- GaAs1−xSbx (x = 0.9375)–AlAs1−xSbx (x = 0.8125) heterointerface on InP(001): ML-HSE06 + spin-orbit coupling (remark: this method failed a lab check) hole barrier from the first layer into the second 0.57 eV
- Hg0.5Cd0.5S0.625Se0.375–In0.1875Al0.8125As0.5Sb0.5 heterointerface on ZnTe(001): ML-HSE06 + spin-orbit coupling (remark: this method failed a lab check) hole barrier from the first layer into the second -0.74 eV
- In0.0625Ga0.9375As0.6875Sb0.3125–Al0.0625Ga0.9375As0.4375Sb0.5625 heterointerface on AlAs0.625Sb0.375(001): ML-HSE06 + spin-orbit coupling (remark: this method failed a lab check) hole barrier from the first layer into the second -0.13 eV
- In0.0625Al0.3125Ga0.625Sb/In0.1875Ga0.8125Sb on GaSb(001): ML-HSE06 + spin-orbit coupling (remark: this method failed a lab check) hole barrier from the first layer into the second -0.18 eV
- Si0.65625Ge0.21875Sn0.125–InxAl1−xAs (x = 0.25) heterointerface on InP(001): ML-HSE06 + spin-orbit coupling (remark: this method failed a lab check) hole barrier from the first layer into the second 0.61 eV
- InxGa1−xAs (x = 0.5625)–Zn0.875Mg0.125S0.375Se0.5Te0.125 heterointerface on GaAs(001): ML-HSE06 + spin-orbit coupling (remark: this method failed a lab check) hole barrier from the first layer into the second 1.06 eV
- Al0.0625Ga0.9375N/In0.25Ga0.75N on AlN(0001): ML-HSE06 + spin-orbit coupling (remark: this method failed a lab check) hole barrier from the first layer into the second -0.41 eV
- Al0.25Ga0.75As0.8125Sb0.1875–AlP1−xSbx (x = 0.1875) heterointerface on AlP(001): ML-HSE06 + spin-orbit coupling (remark: this method failed a lab check) hole barrier from the first layer into the second 0.72 eV
- InxGa1−xAs (x = 0.375)–InxAl1−xP (x = 0.3125) heterointerface on GaAs(001): ML-HSE06 + spin-orbit coupling (remark: this method failed a lab check) hole barrier from the first layer into the second 0.95 eV
- Ge1−xSnx (x = 0.125)–Si1−xGex (x = 0.53125) heterointerface on Si0.75Ge0.25(001): ML-HSE06 + spin-orbit coupling (remark: this method failed a lab check) hole barrier from the first layer into the second 0.77 eV
- CdS1−xSex (x = 0.75)–InxAl1−xAs (x = 0.5625) heterointerface on GaSb(001): ML-HSE06 + spin-orbit coupling (remark: this method failed a lab check) hole barrier from the first layer into the second -0.79 eV
- In0.0625Ga0.9375P0.1875Sb0.8125/In0.8125Al0.1875As0.9375Sb0.0625 on GaAs(110): ML-HSE06 + spin-orbit coupling (remark: this method failed a lab check) hole barrier from the first layer into the second 0.60 eV
- AlxGa1−xAs (x = 0.8125)–Zn0.9375Mg0.0625Se0.1875Te0.8125 heterointerface on In0.25Ga0.75Sb(001): ML-HSE06 + spin-orbit coupling (remark: this method failed a lab check) hole barrier from the first layer into the second 0.14 eV
- Si0.875Sn0.125/Ge0.96875Sn0.03125 on GaSb(001): ML-HSE06 + spin-orbit coupling (remark: this method failed a lab check) hole barrier from the first layer into the second -0.36 eV
- AlxGa1−xAs (x = 0.375)–Al0.6875Ga0.3125As0.75P0.25 heterointerface on InP(110): ML-HSE06 + spin-orbit coupling (remark: this method failed a lab check) hole barrier from the first layer into the second 0.22 eV
- In0.75Al0.1875Ga0.0625P/Zn0.1875Mg0.8125Se on InP(001): ML-HSE06 + spin-orbit coupling (remark: this method failed a lab check) hole barrier from the first layer into the second 1.12 eV
- In0.125Ga0.875As0.625Sb0.375–In0.5Al0.5As0.0625P0.9375 heterointerface on GaAs0.5625Sb0.4375(110): ML-HSE06 + spin-orbit coupling (remark: this method failed a lab check) hole barrier from the first layer into the second 0.96 eV
- In0.5Ga0.5As0.625Sb0.375–GaAs heterointerface on InAs0.875P0.125(001): ML-HSE06 + spin-orbit coupling (remark: this method failed a lab check) hole barrier from the first layer into the second 0.01 eV
- AlAs1−xSbx (x = 0.75)–InAs1−xSbx (x = 0.8125) heterointerface on GaSb(001): ML-HSE06 + spin-orbit coupling (remark: this method failed a lab check) hole barrier from the first layer into the second -0.68 eV
- Zn0.75Cd0.25Se0.25Te0.75–AlAs1−xSbx (x = 0.6875) heterointerface on In0.125Al0.875Sb(001): ML-HSE06 + spin-orbit coupling (remark: this method failed a lab check) hole barrier from the first layer into the second -0.37 eV
- Hg0.375Cd0.125Mg0.5S–GaSb heterointerface on GaSb(001): ML-HSE06 + spin-orbit coupling (remark: this method failed a lab check) hole barrier from the first layer into the second -1.70 eV
- InAs1−xPx (x = 0.9375)–In0.6875Al0.25Ga0.0625As0.9375Sb0.0625 heterointerface on In0.5625Ga0.4375As(110): ML-HSE06 + spin-orbit coupling (remark: this method failed a lab check) hole barrier from the first layer into the second -0.44 eV
- Zn0.25Cd0.75Se/Cd0.125Mg0.875Se0.4375Te0.5625 on InP(110): ML-HSE06 + spin-orbit coupling (remark: this method failed a lab check) hole barrier from the first layer into the second -0.23 eV
- In0.4375Al0.0625Ga0.5As/In0.125Ga0.875As on GaAs(001): ML-HSE06 + spin-orbit coupling (remark: this method failed a lab check) hole barrier from the first layer into the second 0.07 eV
- In0.1875Al0.8125As0.0625P0.9375–In0.125Ga0.875As0.375P0.625 heterointerface on In0.125Ga0.875As(110): ML-HSE06 + spin-orbit coupling (remark: this method failed a lab check) hole barrier from the first layer into the second -0.59 eV
- In0.125Ga0.875As/Al0.25Ga0.75P on In0.3125Al0.6875P(001): ML-HSE06 + spin-orbit coupling (remark: this method failed a lab check) hole barrier from the first layer into the second 0.62 eV
- Cd0.625Mg0.375S0.1875Se0.8125–Al0.5625Ga0.4375As0.6875P0.3125 heterointerface on AlAs0.625Sb0.375(110): ML-HSE06 + spin-orbit coupling (remark: this method failed a lab check) hole barrier from the first layer into the second -1.00 eV
- InxGa1−xAs (x = 0.0625)–GaP1−xSbx (x = 0.3125) heterointerface on GaAs(001): ML-HSE06 + spin-orbit coupling (remark: this method failed a lab check) hole barrier from the first layer into the second -0.14 eV
- HgxCd1−xS (x = 0.4375)–In0.4375Ga0.5625As0.8125P0.1875 heterointerface on InP(001): ML-HSE06 + spin-orbit coupling (remark: this method failed a lab check) hole barrier from the first layer into the second -0.90 eV
- In0.0625Ga0.9375N/GaN on In0.25Al0.75N(0001): ML-HSE06 + spin-orbit coupling (remark: this method failed a lab check) hole barrier from the first layer into the second 0.05 eV
- GaAs–AlAs0.6875P0.0625Sb0.25 heterointerface on Ge(110): ML-HSE06 + spin-orbit coupling (remark: this method failed a lab check) hole barrier from the first layer into the second 0.08 eV
- In0.5625Ga0.4375As/In0.5Al0.5As0.5P0.5 on InP(001): ML-HSE06 + spin-orbit coupling (remark: this method failed a lab check) hole barrier from the first layer into the second 0.40 eV